Ag2Sc3NbS8 in P2/m / ML-DFT-r2SCAN / electron DOS effective mass 1.1 m0
rhombohedral Sc2Ti3Al2C4 in R-3m, No. 166 / ML-DFT-r2SCAN / energy of cohesion 6.2 eV per atom
monoclinic KGaCr2O8 in C2/m, No. 12 / ML-DFT-r2SCAN / vibrational Helmholtz free energy at 50 K 75 meV atom⁻¹
amorphous Si88Zr12 oxynitride with 6% N / ML-r2SCAN+rVV10 (remark: a learned potential made the glass) / average nearest-neighbor bond length 1.69 Å